Estimated by a model fitted to DFT

estimated r2SCAN+rVV10 gives P6₃/mmc Mo₂GaC(0001) deposited on I-42d copper gallium sulfide (101) (remark: this method failed a lab check: work of separation) an interface separation energy of 2.63 J/m².
estimated r2SCAN+rVV10 gives C2/m cobalt monogermanide (100) deposited on Fm-3m ytterbium(111) an interface separation energy of 2.58 J/m².
estimated r2SCAN+rVV10 predicts that Immm V₃B₄(001) deposited on C2/m SrBi₂O₄(100) (remark: this method failed a lab check: work of separation) has an interface separation energy of 1.53 J/m².
estimated r2SCAN+rVV10 gives P6₃/mmc zirconium(0001) deposited on Fm-3m Co₂MnGe(100) an interface separation energy of 4.94 J/m².